Estimates, from a fitted model

ML-estimated shear modulus [gigapascals]:
Sr3Al2P6Ga2: 35.8
Nb4AlB3: 161
Li4Nb2O7: 57
LiCaF3: 44.1
H8Cl5N: 5.5
LaNiN2: 70
Ga2Fe3Si3O12: 82
Ta2NiC: 107
I4/mcm W5Cl3: 40.3